Output of a DFT surrogate:

Calculations on the CrSi/AlGaAs₂(001) interface with ML-DFT-r2SCAN yield an interface energy of 1.9 J/m².

With ML-r²SCAN+rVV10 with HSE06 band edges, we obtain for Bi(0001) on CaWO₄(001) (scheelite type) an electron barrier of 1.2 eV.